To the reader: each result here is what a machine-learned model estimates the named functional would give, not a calculation or measurement. Some random noise has been added.

With exchange and correlation described by ML-predicted HSE06, the pair dissociation energy (energy needed to split the neutral pair into isolated neutral defects) for S occupying one Ge site as a nearest neighbour of a single Ni interstitial in Ge is about 1.0 eV.
Note on a complex of one vacancy and four Sb on adjoining lattice sites in germanium: overall cluster binding energy (all species neutral, positive when more stable than the fully separated parts) with ML-predicted HSE06 is about 6.2 eV.
For the pair dissociation energy (energy needed to split the neutral pair into isolated neutral defects) of the 1NN complex of the Pt_i defect with Mg occupying one Si site in SiGe, ordered as zinc blende (the real alloy is random), ML-predicted HSE06 yields 1.62 eV.
ML-predicted HSE06 cluster binding energy (isolated neutral vacancy and dopants minus the neutral cluster) for the vacancy-centred SbB3V cluster in germanium: about 1.8 eV.
The ML-predicted HSE06 prediction for the defect-pair binding energy (all species neutral, positive for attraction) of a defect pair in Si with the Mo_i defect next to Ge on the Si sublattice is 0.2 eV.
Note on a defect pair in SiGe, ordered as zinc blende (the real alloy is random) with the Ta_Si substitutional defect next to the Mn-on-Si substitution: neutral-pair binding energy (positive when the pair is more stable than its separate neutral parts) with ML-predicted HSE06 is 1.26 eV.
With ML-predicted HSE06, the overall cluster binding energy (all species neutral, positive when more stable than the fully separated parts) for the C3BeV complex in Si is 2.87 eV.
The ML-predicted HSE06 number for the pair binding energy of the Fe_Ge substitutional defect adjacent to interstitial Ru in Ge (Fd-3m) (remark: all defects neutral) is 1.8 eV.
The ML-predicted HSE06 data give the defect-pair binding energy (all species neutral, positive for attraction) for the nearest-neighbour pair of the Cu interstitial and the Co interstitial in Si as 0.91 eV.
The entry for the first-neighbour pair formed by Zr substituting for Si and Sc occupying one Ge site in SiGe, ordered as zinc blende (the real alloy is random) (remark: all defects neutral) records the ML-predicted HSE06 defect-pair binding energy as 1.8 eV.
For a system consisting of interstitial Fe and H at an interstitial site side by side in Si, the ML-predicted HSE06 binding energy (neutral pair relative to its separate neutral parts, positive if bound) is 1.83 eV.
The binding energy (energy released when two neutral defects form a neutral pair) that ML-predicted HSE06 assigns to one Li atom in an interstitial position paired with a single Ni interstitial at nearest-neighbour distance in Ge is about 1.2 eV.
